# Properties predicted by machine learning for known or invented materials

With ML-r2SCAN, quasi-harmonic to first order, we obtain for monoclinic Ba19 In9 N9 (C2/m) a mean linear thermal expansion at 300 K by r2SCAN of 16.2 10⁻⁶/K.

With ML-r2SCAN meta-GGA, we obtain for monoclinic Ba2 N3 Nb1 (C2/c) a mean linear thermal expansion at 300 K of 10.7 ppm/K.

With ML-r2SCAN meta-GGA, we obtain for MnP-type RhSi a mean linear thermal expansion at 300 K of 8.5 ppm/K.

With ML-r2SCAN+rVV10, quasi-harmonic to first order, we obtain for hexagonal Ge1 Hf2 O2 Tc1 Zr2 (P6$_3$/mmc) a mean linear thermal expansion at 300 K by r2SCAN of 7.9 10⁻⁶/K.

Calculations on tetragonal Ag2 Ge1 Hg1 S4 (I$\bar{4}$) with ML-r2SCAN meta-GGA yield a mean linear thermal expansion at 300 K of 6.4 ppm/K.

Calculations on LiZr2N3 (Immm) with ML-r2SCAN, quasi-harmonic to first order yield a mean linear thermal expansion at 300 K by r2SCAN of 10.5 10⁻⁶/K.

Calculations on cubic Bi12 Hf1 O20 (I23) with ML-r2SCAN, quasi-harmonic to first order yield a mean linear thermal expansion at 300 K by r2SCAN of 16.4 10⁻⁶/K.

Calculations on NaCoGa6 (P4/mmm) with ML-r2SCAN, quasi-harmonic to first order yield a mean linear thermal expansion at 300 K by r2SCAN of 18.7 10⁻⁶/K.

With ML-r2SCAN+rVV10, quasi-harmonic to first order, we obtain for tetragonal Al2 As4 Si1 Zn1 (I$\bar{4}$2m) a mean linear thermal expansion at 300 K by r2SCAN of 5.1 10⁻⁶/K.

Calculations on rhombohedral Hf1 S32 Sn15 (R$\bar{3}$m) with ML-r2SCAN, quasi-harmonic to first order yield a mean linear thermal expansion at 300 K by r2SCAN of 9.9 10⁻⁶/K.

With ML-r2SCAN, quasi-harmonic to first order, we obtain for Ti4ZrCo5 (R-3m) a mean linear thermal expansion at 300 K by r2SCAN of 7.7 10⁻⁶/K.

With ML-r2SCAN, quasi-harmonic to first order, we obtain for tetragonal Al6 Ta1 Y2 (I4$_1$/amd) a mean linear thermal expansion at 300 K by r2SCAN of 10.2 10⁻⁶/K.